Estimates for ideal, clean interfaces

I4/mmm NbPd3 (001)/P63/mmc LaSeF (10-10) junction by surrogate r2SCAN+rVV10 (remark: this method failed a lab check: work of separation) => work of separation 0.91 J/m²
R-3m Tl2O (0001)/Cmcm KCuO2 (110) junction by surrogate r2SCAN+rVV10 => work of separation 0.29 J/m²
Fm-3m NaI (100)/F-43m CdTe (100) junction by surrogate r2SCAN+rVV10 => work of separation 0.37 J/m²
P6/mmm YCu5 (10-10)/Fm-3m ThO2 (111) junction by surrogate r2SCAN+rVV10 (remark: this method failed a lab check: work of separation) => work of separation 1.16 J/m²
I4/mmm Na2HgO2(110) on R-3m RbHoS2(11-20) by surrogate r2SCAN+rVV10 => work of separation 0.53 J/m²
R-3m Bi (01-12)/P-62m NaO (10-10) junction by surrogate r2SCAN+rVV10 (remark: this method failed a lab check: work of separation) => work of separation 0.58 J/m²
Fm-3m LaH2 (110)/P6/mmm BaAg5 (0001) junction by surrogate r2SCAN+rVV10 => work of separation 1.18 J/m²
Ni(111) on In2O3(01−12) (corundum structure) by surrogate r2SCAN+rVV10 (remark: this method failed a lab check: a work of adhesion's change between two substrates) => work of separation 2.13 J/m²